- SrNb2O6 (P42/mnm): ML-r2SCAN+U and HSE06 static relative permittivity 87
- LiTlO2 (R-3m): ML-DFT (r2SCAN) static relative permittivity 33.0